Surrogate-model predictions

[ML-predicted r²SCAN+rVV10] HgCdTe₂ (001) [zincblende (100)] with a KH (100) overlayer: W_sep = 0.45 J/m2
[ML-predicted r²SCAN+rVV10] P6222 CrSi2(10-10) on Pca21 ZrO2(110): W_sep = 2.15 J/m2
[ML-predicted r²SCAN+rVV10] Sr(001) on CaO(110) (rock salt structure) (remark: this method failed a lab check: a work of adhesion's change between two substrates): W_sep = 1.1 J/m2
[ML-predicted r²SCAN+rVV10] cubic ZnS (100) with a Hf₂Si (101) overlayer (remark: this method failed a lab check: work of separation): W_sep = 2.28 J/m2
[ML-predicted r²SCAN+rVV10] CuGaS₂ (110) with a Cs (110) overlayer (remark: this method failed a lab check: work of separation): W_sep = 0.93 J/m2
[ML-predicted r²SCAN+rVV10] Na (110) coating on B-ended TaB₂ (0001) (aluminium diboride structure) (remark: this method has passed no lab check, and failed one on pairs that react): W_sep = 1.82 J/m2
[ML-predicted r²SCAN+rVV10] MgTe₂ (100) with a TaC (100) overlayer (remark: this method failed a lab check: work of separation): W_sep = 0.82 J/m2
[ML-predicted r²SCAN+rVV10] KAgO (101) with an InF₃ (011̄2) overlayer: W_sep = 0.56 J/m2
[ML-predicted r²SCAN+rVV10] LaS (100) with a ScSe (100) overlayer: W_sep = 0.62 J/m2
[ML-predicted r²SCAN+rVV10] Gd₂Ti₂O₇ (100) with a TiRe (100) overlayer (remark: this method failed a lab check: work of separation): W_sep = 2.01 J/m2
[ML-predicted r²SCAN+rVV10] NbB (111) with a MnBi (101̄0) overlayer: W_sep = 2.18 J/m2
[ML-predicted r²SCAN+rVV10] Mo₃Si (111) with a Sm (0001) overlayer: W_sep = 3.7 J/m2
[ML-predicted r²SCAN+rVV10] LaMg (110) with a TbMg (110) overlayer: W_sep = 1.78 J/m2
[ML-predicted r²SCAN+rVV10] Pd₃Te₂ (021) with a ZrTe (101̄1) overlayer: W_sep = 2.38 J/m2
[ML-predicted r²SCAN+rVV10] LaRu₂ (110) with a ZrSi₂ (010) overlayer: W_sep = 4.79 J/m2
[ML-predicted r²SCAN+rVV10] In (101) with a V₃Si (111) overlayer: W_sep = 2.81 J/m2